Machine-learning estimates, not calculations

trigonal IrGe4(10-10)/fcc Al(100) interface | surrogate r²SCAN+rVV10 | work of separation: 1.97 J/m²
Ga(010) on TaN-ended TaN(0001) (ε-TaN structure) | surrogate r²SCAN+rVV10 (remark: this method has passed no lab check, and failed one on pairs that react) | work of separation: 1.58 J/m²
Fm-3m YN(100) on R-3m NaErS2(10-14) | surrogate r²SCAN+rVV10 | work of separation: 0.73 J/m²
R-3m Bi(01-15) on P63/mmc NbSe2(0001) | surrogate r²SCAN+rVV10 | work of separation: 0.48 J/m²